KSb2 [C2/m], (001) surface, from the bulk band edges | ML-r2SCAN+rVV10 | valence band maximum below the vacuum level: 3.23 eV
Zn2Ti3O8(110) slab [C2/m], from the bulk band edges | ML-r2SCAN | valence band maximum below the vacuum level: 7.24 eV
Ba4Ca(CN2)4F2 [P21/c], (001) surface, from the bulk band edges | ML-HSE06 | valence band maximum below the vacuum level: 4.75 eV
SrNi2(AsO4)2(010) slab [P-1], from the bulk band edges | ML-HSE06 | valence band maximum below the vacuum level: 7.75 eV
Ga2AlAsSe3(010) slab [Cm], from the bulk band edges | ML-HSE06 | valence band maximum below the vacuum level: 5.70 eV
C6H14S2Te(010) slab [P-1], from the bulk band edges | ML-HSE06 | valence band maximum below the vacuum level: 4.92 eV
Zn2InO2(PO4) [C2/c], (100) surface, from the bulk band edges | ML-HSE06 | valence band maximum below the vacuum level: 7.98 eV
Cu2CdGeS2Se2(100) slab [C2], from the bulk band edges | ML-r2SCAN+rVV10 | valence band maximum below the vacuum level: 4.89 eV
MnP2F12 [P-1], (001) surface, from the bulk band edges | ML-HSE06 | valence band maximum below the vacuum level: 10.20 eV
BiAu3O6(01-15) slab [R3m], from the bulk band edges | ML-r2SCAN | valence band maximum below the vacuum level: 6.49 eV
Ba3(BO3)P(20-23) slab [P63/mmc], from the bulk band edges | ML-r2SCAN | valence band maximum below the vacuum level: 2.11 eV
Ho3BiS6(110) slab [Ia-3], from the bulk band edges | ML-r2SCAN (remark: 4f levels left out) | valence band maximum below the vacuum level: 5.84 eV
Mg4MnTe4S(210) slab [I-4], from the bulk band edges | ML-r2SCAN+rVV10 | valence band maximum below the vacuum level: 6.03 eV
AgI [P-3m1], (10-10) surface, from the bulk band edges | ML-HSE06 | valence band maximum below the vacuum level: 6.42 eV
AlPO4(10-10) slab [P6222], from the bulk band edges | ML-r2SCAN | valence band maximum below the vacuum level: 8.81 eV
V7Co4PO24(100) slab [C2/c], from the bulk band edges | ML-HSE06 | valence band maximum below the vacuum level: 8.25 eV